lead fluoride (110) (Fm-3m)/ruthenium diarsenide (101) (Pnnm) interface by ML-r2SCAN+rVV10 (remark: this method failed a lab check) -> ideal work of separation (W_sep) 0.63 J m-2
Li2CdP2S6 (space group #5) by ML-r2SCAN+rVV10 (remark: without LO-TO splitting) -> highest phonon wavenumber at q = 0 (without LO–TO splitting) 588 cm⁻¹
C11H9BrN2O4 (space group #2) by ML-r2SCAN+rVV10 -> predicted energy band gap 2.27 eV
Hf3Al3C5(0001) (P6_3/mmc)/strontium peroxide (001) (I4/mmm) interface by ML-r2SCAN+rVV10 (remark: this method failed a lab check) -> ideal work of separation (W_sep) 5.21 J m-2
BaSr2As2 (space group #164), O atom occupying an As lattice site, in the growth regime where the defect forms most readily by ML-r2SCAN+rVV10 with HSE06 band edges (remark: further charges may be stable) -> formation energy ΔE_f with the Fermi level at the center of the bandgap 1.32 eV
Li5NbO5 (space group #15) by ML-r²SCAN -> total (electronic + ionic) dielectric constant 14.4
amorphous Ir81Co12Al7 oxide by ML-r²SCAN (remark: a learned potential made the glass) -> static dielectric constant ε_0 14.0
Sr4CuO5 (space group #71), Sr self-interstitial by ML-HSE (remark: further charges may be stable) -> charge-state transition level (-1/0) referenced to the VBM 2.81 eV
Hf3GeTe2 (space group #71) by ML-r²SCAN -> intraband plasma frequency 3.78 eV
amorphous La90Si10 oxide by ML-r2SCAN+rVV10 (remark: a learned potential made the glass) -> formation energy relative to the pure elements -3.64 eV atom⁻¹
CsGaSi2As4 (space group #119) by ML-HSE06+D3 -> predicted energy band gap 0.69 eV
LiCaN (space group #131), (101) surface plane, from the bulk band edges by ML-HSE -> ionization potential (IP) 2.65 eV
TiTaPd6 (space group #194) by ML-r²SCAN -> predicted energy band gap 0.00 eV
InVCl2F (space group #123) by ML-HSE -> predicted energy band gap 2.16 eV
film of Pt3Sn(111) on matlockite-type bismuth oxychloride (001) by ML-r2SCAN+rVV10 (remark: this method failed a lab check) -> separation work 0.39 J m-2
Bi2RuO7 (space group P63/m) by ML-r²SCAN -> α_V/3 at 300 K 11.6 10⁻⁶/K
Y6SbSe4 (space group #63) by ML-r2SCAN+rVV10 -> formation energy from the elements -1.74 eV atom⁻¹
BaYCoAcO5 (space group #8) by ML-HSE -> predicted energy band gap 3.43 eV
selenium dioxide (100) (P4_2/mbc)/CaNb2O4(100) (Pbcm) heterojunction by ML-r2SCAN+rVV10 with HSE06 band edges -> valence-band edge of the film above that of the substrate -3.21 eV
LaSF (space group #22) by ML-r²SCAN (remark: without LO-TO splitting) -> highest phonon wavenumber at q = 0 (without LO–TO splitting) 344 cm⁻¹
AlGaN (6.25% Al)/InGaN (18.75% In) heterojunction (substrate: AlN(0001)) by ML-HSE06+SOC (remark: this method failed a lab check) -> conduction-band edge of the second layer above that of the first layer -0.66 eV
calcium fluoride (111) (Fm-3m)/germanium nitride (10-10) (P31c) interface by ML-r2SCAN+rVV10 (remark: this method failed a lab check) -> ideal work of separation (W_sep) 0.89 J m-2
Hf0.7Zr0.22Si0.08OxNy glass (N/(N+O) = 0.06) by ML-r²SCAN (remark: a learned potential made the glass) -> static dielectric constant ε_0 19.4
Ba2ScGaSe5 (space group #36) by ML-HSE -> high-frequency relative permittivity 5.96